Approximate values: calculated results with some random noise added.

The value we adopt for the approximate r²SCAN lowest energy found at a separation of 4.3 Å relative to the nearest-neighbor pair (charge state +1) of the V_O–Mg_In pair in bixbyite In2O3 is about 0.61 eV.
Result for the Ge_Al–Ge_Al pair in wurtzite AlN (No. 186) (remark: the host may rearrange around Ge_Al–Ge_Al(-2)), approximate r²SCAN level, (0/-2) charge transition level above the VBM: 4.63 eV.
Next is Sn on Ge's site next to Sn on Ge's site in diamond-cubic Ge (Fd-3m), where approximate r²SCAN puts the binding energy of the complex (energy cost of separating the pair) for Sn_Ge^× + Sn_Ge^× -> (Sn_Ge-Sn_Ge)^× at 0.0 eV.
We consider silver in tantalum at 400 K, for which the approximate r²SCAN grain boundary segregation free energy is -0.18 eV.
Modelling vacancy-mediated vanadium diffusion on the Au sublattice in Au (No. 225, fcc) with approximate r²SCAN, one finds that the Eb(sol–vac) (attraction positive) is 0.0 eV.
Our approximate HSE06 estimate of the binding energy of the complex (energy cost of separating the pair) for neutral pair from neutral constituents for the N_C–C_Si pair in 4H-SiC is about 1.4 eV.
Approximate r²SCAN segregation energy from bulk Si0.5Ge0.5 for Si0.5Ge0.5 on Ge(001) with a substitutional Sn impurity (Ge or Si site) at the interface (0.78×10¹⁴ cm⁻²) (remark: the alloy is an ordered stand-in): about 0.05 eV.
This section concerns Cu as an interstitial at the interface of In0.5Ga0.5P on GaAs(001) (0.78×10¹⁴ per cm²), whose segregation energy from bulk GaAs in approximate r²SCAN is -0.21 eV.
In the approximate r²SCAN description of beryllium sitting on aluminum or gallium sites where the Al0.25Ga0.75As layer meets the underlying GaAs(001) (1.56×10¹⁴ cm⁻²), the energy of partitioning from GaAs into Al0.25Ga0.75As is about 0.1 eV.
